ML-r2SCAN gives Ta$_{3}$NiAl$_{3}$Ge$_{2}$ (P$\bar{6}$2m) a C$_{33}$ of 270 GPa.

ML-r2SCAN predicts that Zr$_{13}$Tc$_{2}$ (C2) has a C$_{33}$ of 156 GPa.

ML-r2SCAN+rVV10 predicts that HfF (R$\bar{3}$m) has a C$_{33}$ of 71 GPa.

ML-r2SCAN predicts that Nd2Ge4Pd3Pt (P-42m) has a C$_{33}$ of 166 GPa.

ML-r2SCAN gives YMnCoGe$_{2}$ (P4mm) a C$_{33}$ of 174 GPa.

ML-r2SCAN predicts that ZrRhAl (Imma) has a C$_{33}$ of 271 GPa.

ML-r2SCAN+rVV10 predicts that La3Ag11 (Immm) has a C$_{33}$ of 113 GPa.

ML-r2SCAN gives Th$_{4}$Ni$_{2}$C$_{5}$ (Pmm2) a C$_{33}$ of 253 GPa.